Machine-learning estimates, not calculations

## monoclinic HfO2, Si substituting for O next to the Sr-on-Hf substitution
surrogate HSE06 results
neutral binding energy: 5.22 eV